Estimates for ideal, clean interfaces

Task: estimate the ML-r2SCAN+rVV10 result for cubic MgPd(111)/tetragonal WSi2(001).
Answer: work of separation 3.4 J/m²

Q: What does ML-r2SCAN+rVV10 give for Pnma TiSi(210) on P41212 TeO2(100) (remark: this method failed a lab check: work of separation)?
A: The work of separation is 1.24 J/m².

Q: What does ML-r2SCAN+rVV10 give for Fe(110) on TiC(001) (remark: this method has passed no lab check, and failed one on pairs that react)?
A: The work of separation is 3.56 J/m².

Q: What does ML-r2SCAN+rVV10 give for hexagonal TiB2(10-11)/cubic Ir3Ge7(100)?
A: The work of separation is 2.66 J/m².

Task: estimate the ML-r2SCAN+rVV10 result for cubic LaMg2(111)/4H-CdBr2(0001) [4H polytype] (remark: this method failed a lab check: work of separation).
Answer: work of separation 0.83 J/m²

Task: estimate the ML-r2SCAN+rVV10 result for P6222 NbGe2(10-10) on C2/m CuAl(001).
Answer: work of separation 2.76 J/m²

Q: What does ML-r2SCAN+rVV10 give for trigonal SiO2(01-11)/orthorhombic Ba2ZnBi2(010)?
A: The work of separation is 1.05 J/m².

Q: What does ML-r2SCAN+rVV10 give for cubic SnTe(111)/hexagonal WSe2(0001)?
A: The work of separation is 0.27 J/m².

Task: estimate the ML-r2SCAN+rVV10 result for Fm-3m Yb(110) on Cmcm Ta3N5(001) (remark: this method failed a lab check: work of separation).
Answer: work of separation 2.58 J/m²

Task: estimate the ML-r2SCAN+rVV10 result for cubic SrMg(100)/orthorhombic PtGeSe(010) (remark: this method failed a lab check: work of separation).
Answer: work of separation 2.04 J/m²

Task: estimate the ML-r2SCAN+rVV10 result for P4/nmm LaSF(001) on Fd-3m C(111).
Answer: work of separation 1.89 J/m²

Q: What does ML-r2SCAN+rVV10 give for CsCl-type SmRh(110)/cubic YIr2(110)?
A: The work of separation is 3.54 J/m².

Task: estimate the ML-r2SCAN+rVV10 result for Ni(001) on layered boron nitride-type BN(0001) (remark: this method failed its lab check).
Answer: work of separation 0.54 J/m²

Q: What does ML-r2SCAN+rVV10 give for trigonal MgAl2C2(10-11)/orthorhombic Ca2SiO4(100)?
A: The work of separation is 1.53 J/m².

Q: What does ML-r2SCAN+rVV10 give for tetragonal CuAl2(101)/NiAs-type RhTe(10-10)?
A: The work of separation is 1.85 J/m².

Q: What does ML-r2SCAN+rVV10 give for Pm-3m FeCo(110) on Fm-3m Ac(110)?
A: The work of separation is 2.54 J/m².